compound  symmetry  theory  bulk modulus [GPa]
magnesium selenide (MgSe)  #129  ML-r²SCAN  29.7
K3In2Sb3  #63  ML-r²SCAN  20.8
SbNb2S4  #5  ML-r2SCAN+rVV10  62
LiBaGe  #38  ML-r²SCAN  27.2
Cs2Pa2USe6  #12  ML-r2SCAN+rVV10  30.6
Mg7Cr2In42Ga7Ni  #123  ML-r²SCAN  47.4
CoFeSe3  #31  ML-r2SCAN+rVV10  65
Mg2SiTe4  #11  ML-r²SCAN  25.0
Ba2Ga2WF12  #2  ML-r2SCAN+U  52
La3Ti6Mn12Fe29  #166  ML-r²SCAN  111
RhPt3Au4  #123  ML-r²SCAN  204
Y2CuAl3  Pmm2  ML-r2SCAN+rVV10  81
(H3O)TaO3  R3c  ML-r2SCAN+rVV10  65
Sr2BiN  #11  ML-r²SCAN  35.3
InHgB9As4Se6O  #15  ML-r2SCAN+rVV10  40.0
CaLaZnMo4O10  Cmce  ML-r2SCAN+U  164
BaAgP  #9  ML-r²SCAN  52
RbSmCoMoO6  #4  ML-r2SCAN+U+rVV10  110
Sc3Ge2  Pnma  ML-r²SCAN  90
TiMnAg6  #1  ML-r²SCAN  106
PtAu15  Fmmm  ML-r²SCAN  159
BaNi2As2  #139  ML-r2SCAN+rVV10  73
TiFeCoPt  Pmmm  ML-r²SCAN  189
ZrTa2Zn  Pmma  ML-r²SCAN  142